Rough figures, taken from calculations and perturbed at random

compound  case  functional  remark  +5/+3 thermodynamic level (from VBM) [eV]
monoclinic HfO2  single S atom replacing O paired with F occupying one O site at nearest-neighbour distance  approximate HSE06  F_O–S_O(+5) may not be converged; a level of F_O–S_O may be missing  1.12